These calculated values have been blurred a little, so none is exact.

When Au interstitial migration in In2O3 (Ia-3, bixbyite, q = +3) is treated with approximate HSE, the 3D migration barrier is 1.83 eV.
Method: approximate r²SCAN; property: migration barrier height along [0 0 1]; structure: Mg interstitial migration in O2Ti (P42/mnm, rutile, q = +2); value: about 0.41 eV.
Checked the approximate HSE Em in the (0 0 1) plane for C interstitial migration in MoS2 (P63/mmc, bulk 2H, q = 0) and got 2.2 eV.
For Au interstitial migration in AlN (q = -1), the Em in the (0 0 1) plane expected from approximate r²SCAN is 0.58 eV.
With the approximate r²SCAN functional, the migration barrier height along [0 0 1] for Ag interstitial migration in GeO2 (P42/mnm, rutile, q = +1) works out to 0.31 eV.
The approximate HSE prediction for the 3D migration barrier of H interstitial migration in TeZn (q = +1) is 0.79 eV.
In the approximate HSE description of Ag migration by the interstitial mechanism in Y2O3 (Ia-3, bixbyite, charge +1), the 3D migration barrier is 0.16 eV.
The 3D migration barrier for Ar migration by the interstitial mechanism in ZnS (F-43m, zinc-blende, charge 0) (remark: The lowest form's or the saddle's largest moves, in the smaller cell and then in HSE06, add up to over 0.8 Å, so HSE06's value is less sure), according to approximate HSE, is 0.3 eV.
For Al migration by the interstitial mechanism in InGaAs2 (P-4m2, ordered zinc-blende, charge +3), the Em in the (0 0 1) plane at the approximate r²SCAN level of theory is 1.5 eV.
The 3D migration barrier that approximate HSE assigns to Sn migration by the vacancy mechanism in Si (Fd-3m, diamond-cubic, on Si's site, paired with a vacancy of Si, charge -1, unpaired electrons: 1) is 1.59 eV.
For Ti interstitial migration in MoS2 (P63/mmc, bulk 2H, q = +2, unpaired electrons: 2) (remark: r2SCAN's barrier changed by -0.16 eV from the smaller supercell to the larger, so it may not be converged in the cell's size), the approximate HSE Em in the (0 0 1) plane is about 0.72 eV.
The approximate r²SCAN prediction for the 3D migration barrier of migration of the Sc_In–Vac_In pair in In2O3 (Ia-3, bixbyite, q = -3) is 2.4 eV.
Approximate r²SCAN | Mn interstitial migration in O2Ti (I41/amd, anatase, q = +3, unpaired electrons: 4) | 3D migration barrier | 0.6 eV
In the approximate HSE description of C migration by the interstitial mechanism in YF3 (Pnma, orthorhombic, charge +4), the migration barrier height along [0 1 0] is about 2.5 eV.
Evaluating the Em in the (0 0 1) plane for Pd interstitial migration in La2O3 (P-3m1, hexagonal, q = 0) with approximate r²SCAN gives about 0.22 eV.
The approximate HSE prediction for the 3D migration barrier of Cu interstitial migration in ordered Si0.5Ge0.5 (F-43m, ordered zinc-blende, q = 0, unpaired electrons: 1) (remark: At the lowest form or the saddle a carrier is only weakly bound, and spreads over much of the supercell; The lowest form's or the saddle's largest moves, in the smaller cell and then in HSE06, add up to over 0.8 Å, so HSE06's value is less sure) is 0.44 eV.
For the migration barrier height along [0 0 1] for P interstitial migration in O4SiZr (I41/amd, zircon-type, q = -1), the approximate HSE value is about 1.01 eV.
